Estimated by a model fitted to DFT

* low quartz (SiO₂), tellurium incorporated on the oxygen sublattice complexed with zirconium incorporated on the silicon sublattice: ML-HSE E_bind (Te_O¹⁻ + Zr_Si¹⁻ ⇌ (Te_O–Zr_Si)²⁻, energy released on pairing) 1.14 eV